* LuAsSe (space group Pnma), (013) surface: an ML model of the study of adsorption in HSE06+D4 (starting from r²SCAN's structures) HSE06-D4 adsorption energy of H₂O -1.14 eV
* Tl₂Cu₂ZrTe₄ (space group C2/m), (001) surface: an ML model of the study of adsorption in HSE06+D4 (starting from r²SCAN+rVV10's structures) HSE06+D4 adsorption energy of sulfur 0.44 eV
* MnAl5 (space group R-3m), (21-37) surface: ML-RPBE RPBE adsorption energy of N -0.86 eV
* B3 CaSe, (100) surface: ML-RPBE RPBE E_ad(OH) 0.71 eV